{"compound": "amorphous As32Te58Se10", "method": "an ML model of a learned potential", "density [g/cm³]": 5.34}
{"compound": "non-crystalline As₇S₃₄Sb₁₃Se₃₆Te₁₀", "method": "an ML model of a learned potential", "density [g/cm³]": 4.11}
{"compound": "amorphous Si48Sb52", "method": "an ML model of a learned potential", "density [g/cm³]": 4.74}
{"compound": "non-crystalline SrO-SiO₂-MgO (30 mol% SiO₂ and 26 mol% MgO, balance SrO)", "method": "an ML model of a learned potential", "density [g/cm³]": 3.64}
{"compound": "non-crystalline Ge₁₈Si₇₆Te₆", "method": "an ML model of a learned potential", "density [g/cm³]": 4.03}
{"compound": "non-crystalline Si₀.₆₇Mg₀.₃₃OxNy (N/(N+O) = 0.12)", "method": "an ML model of a learned potential", "density [g/cm³]": 2.56}
{"compound": "non-crystalline Ga₂O₃-Ta₂O₅ (32 mol% Ta₂O₅, balance Ga₂O₃)", "method": "an ML model of a learned potential", "density [g/cm³]": 5.32}
{"compound": "amorphous Y81Si19 oxide", "method": "an ML model of a learned potential", "density [g/cm³]": 4.69}